Learned estimates of DFT results for possibly hypothetical materials

Within ML-r2SCAN, a KLaMgO6Te(120) slab (Pc) (from the bulk band edges) is found to have an ionization potential of 5.97 eV.